Sc2Mg3LiGe4 [P-4m2, #115], Li–Ge antisite pair, charge: 0 / ML-DFT (r2SCAN) / energy to exchange two nearby atoms 0.51 eV
Ga2(HTaO3)3 [P21], H and O on each other's sites, charge: 0 / ML-r2SCAN+U / energy to exchange two nearby atoms 2.24 eV
Au2In3 [P-3m1], In and Au on each other's sites, charge: 0 / ML-DFT (r2SCAN) / energy to exchange two nearby atoms 1.05 eV
Zr3Cr2Ga3 [P63/mcm, #193], Cr–Zr antisite pair, charge: 0 / ML-DFT (r2SCAN) / energy to exchange two nearby atoms 1.47 eV
BaGaInS4 [P4/nbm], In and Ga on each other's sites, charge: 0 / ML-r2SCAN+rVV10 / energy to exchange two nearby atoms 0.37 eV
LaZrRhPd [F-43m], La and Zr on each other's sites, charge: 0 / ML-DFT (r2SCAN) / energy to exchange two nearby atoms -0.09 eV
Ba2Ag5Al4Ge [Amm2, #38], Ag–Ge antisite pair, charge: 0 / ML-DFT (r2SCAN) / energy to exchange two nearby atoms 0.06 eV
Y2NAs [I-42d, #122], As–N antisite pair, charge: 0 / ML-r2SCAN+rVV10 / energy to exchange two nearby atoms 3.58 eV
Rh3GeC [Cmcm, #63], Ge–Rh antisite pair, charge: 0 / ML-DFT (r2SCAN) / energy to exchange two nearby atoms 2.95 eV
NiPdAs2 [P21/m, #11], Ni–Pd antisite pair, charge: 0 / ML-DFT (r2SCAN) / energy to exchange two nearby atoms 0.36 eV
BaCuZn4 [C2/m, #12], Cu–Ba antisite pair, charge: 0 / ML-DFT (r2SCAN) / energy to exchange two nearby atoms 2.37 eV
2H delafossite silver aluminum oxide, Ag–Al antisite pair, charge: 0 / ML-DFT (r2SCAN) / energy to exchange two nearby atoms 7.75 eV
Pd4Au3Al [C2/m, #12], Au–Al antisite pair, charge: 0 / ML-DFT (r2SCAN) / energy to exchange two nearby atoms 0.31 eV
CoPd5P [P4/mmm, #123], Co–Pd antisite pair, charge: 0 / ML-DFT (r2SCAN) / energy to exchange two nearby atoms 0.48 eV
AlInPN [F-43m], N and In on each other's sites, charge: 0 / ML-DFT (r2SCAN) / energy to exchange two nearby atoms 5.85 eV
indium niobate [P-1, #2], In–Nb antisite pair, charge: 0 / ML-DFT (r2SCAN) / energy to exchange two nearby atoms 1.32 eV
Nd7YBH7O10 [P4/nmm, #129], Nd–H antisite pair, charge: 0 / ML-DFT (r2SCAN) / energy to exchange two nearby atoms 4.94 eV
YRhIr2B2 [Cmmm, #65], Ir–Rh antisite pair, charge: 0 / ML-DFT (r2SCAN) / energy to exchange two nearby atoms 0.26 eV
Rb2CdAs2O7 [P21/c, #14], Cd–Rb antisite pair, charge: 0 / ML-DFT (r2SCAN) / energy to exchange two nearby atoms 1.97 eV
FrSbO(OH)4 [P-1, #2], Fr–H antisite pair, charge: 0 / ML-DFT (r2SCAN) / energy to exchange two nearby atoms 3.07 eV
ScPd2Si3 [C2/m, #12], Si–Pd antisite pair, charge: 0 / ML-DFT (r2SCAN) / energy to exchange two nearby atoms 1.16 eV
ScAu2 [I4/mmm, #139], Au–Sc antisite pair, charge: 0 / ML-DFT (r2SCAN) / energy to exchange two nearby atoms 3.01 eV
ordered AuIn0.8Ga0.2 [P1, #1], Au–Ga antisite pair, charge: 0 / ML-DFT (r2SCAN) / energy to exchange two nearby atoms 0.11 eV
Ti3Ni [Fm-3m, #225], Ti–Ni antisite pair, charge: 0 / ML-DFT (r2SCAN) / energy to exchange two nearby atoms 0.71 eV